Calculated results with some random noise added

When the H interstitial neighboring the H interstitial (H_i–H_i) in ZrHfO4 (Pc, no. 7) (an ordered alloy) is calculated with approximate HSE06, the transition level above valence band (0/-2) is 4.18 eV.

We ran approximate HSE06 on Nb on Zr's site in monoclinic ZrO2 (P21/c) and found that its transition level above valence band (0/-1) is 4.82 eV.